A fitted model's guesses for real and hypothetical materials:

With ML-DFT-r2SCAN, we obtain for Y₇Fe₁₄Co₃As₁₅ (P1, triclinic) a ħω_p of 1.10 eV. With ML-DFT-r2SCAN, we obtain for Lu2Ir3Si5 (Ibam) an intraband plasma energy at the r2SCAN level of 2.50 eV. Calculations on PdFeRu6 (Fm-3m) with ML-r²SCAN, from the Fermi surface yield a directionally averaged Drude plasma energy of 5.48 eV. With ML-DFT-r2SCAN, we obtain for Ir₂Ga₂Al (I4/mmm, tetragonal) a ħω_p of 5.12 eV. With ML-DFT-r2SCAN, we obtain for ordered Sr₀.₂₅Ca₀.₇₅Au (P4/mmm, tetragonal) a ħω_p of 5.90 eV. Calculations on Pb6MoAg (Fm-3m) with ML-DFT-r2SCAN yield a ħω_p of 3.86 eV. With ML-DFT-r2SCAN, we obtain for Y₆MgGa (Cmc2₁, orthorhombic) a ħω_p of 1.50 eV. With ML-DFT-r2SCAN, we obtain for Y₁₈Te₂C₃Se₁₃ (P3m1, trigonal) a ħω_p of 2.47 eV. Calculations on Sc8Ti4Fe6Ru3Pt3 (Pm) with ML-DFT-r2SCAN yield a ħω_p of 2.13 eV. Calculations on ScZrAs (Pnma, orthorhombic) with ML-DFT-r2SCAN yield a ħω_p of 2.22 eV. With ML-DFT-r2SCAN, we obtain for La₂Pd₃Cd (Pnma, orthorhombic) a ħω_p of 2.60 eV. Calculations on Ti₆CoAs₂ (P6̄2m, hexagonal) with ML-DFT-r2SCAN yield a ħω_p of 2.85 eV.